Compound & Space group & Method & Mean electron effective mass [m_e] \\
\hline
CaCuMg2F8 & Cmmm & ML-r2SCAN+U & 31 \\